# Learned estimates of DFT results (not calculations)

With ML-r²SCAN+U, we obtain for La2FeGaO6 (space group P2_1/c) (remark: without LO-TO splitting) a top zone-centre optical mode of 679 cm-1.
With ML-r²SCANh, we obtain for K2RbYEr2O6 (space group Cm) (remark: without LO-TO splitting) a top zone-centre optical mode of 542 cm-1.
With ML-r²SCAN+rVV10, we obtain for Ba2YAlTe5 (space group Cmc2_1) (remark: without LO-TO splitting) a top zone-centre optical mode of 347 cm-1.
With ML-r2SCAN meta-GGA, we obtain for BaSrAlSiPd (space group P3m1) (remark: without LO-TO splitting) a top zone-centre optical mode of 345 cm-1.
Calculations on CuSb2F8 (space group C2/m) with ML-r²SCAN+U (remark: without LO-TO splitting) yield a top zone-centre optical mode of 572 cm-1.
With ML-r2SCAN meta-GGA, we obtain for Ba18In6Ru2O13 (space group Cmmm) (remark: without LO-TO splitting) a top zone-centre optical mode of 428 cm-1.
Calculations on CaGa2AlON3 (space group P6_3mc) with ML-r2SCAN meta-GGA (remark: without LO-TO splitting) yield a top zone-centre optical mode of 783 cm-1.
With ML-r2SCAN meta-GGA, we obtain for YGaS3 (space group Pna2_1) (remark: without LO-TO splitting) a top zone-centre optical mode of 404 cm-1.